Estimates, from a fitted model

Columns: ML-estimated average volume per atom [Å³]; ML-estimated thermal conductivity [W/(m K)]
ErNbS2: 18.6 12
K2RbBiP2O8: 15.8 1.0
LaH2ClO2: 13.4 2.3
Sm0.99Ce0.01PO4: 12.0 4.3
KAlAg2BiF9: 14.2 0.56
Sr8B3: 39 7.2
Li2CoGe3O8: 10.5 3.3
KMoCrH3O8: 13.2 1.7
NbH4Hf2Br4O2 [Pca2_1, No. 29]: 19.3 1.6
InV0.18Sb2.82F18: 14.5 1.5
DyHf2K3O7: 16.1 1.7
Ca2MnPO6 [I4/mmm, No. 139]: 11.5 2.9
Cd2H19B11Se4N7: 11.9 2.1
NiSb2H20N2O12F2: 9.1 0.9
Ca5Ag2O8 [I4/mmm, No. 139]: 13.3 4.3
Sr2Ag3Te4: 29 0.52
Te15Pb2C12N12Cl2: 25 1.5
Tl4FeI6: 38 0.38
ordered Cs0.5Na0.5Br: 35 0.72
CsCr6H6: 11.7 3.9
Zn0.6Cd0.4SeS3: 24 1.1
LiSrBe2Fe2O6F [Cc, No. 9]: 10.6 3.6
ScTi2FeO7 [P2_1/m, No. 11]: 11.3 3.6
Er4TmTlRe2S12: 22 1.1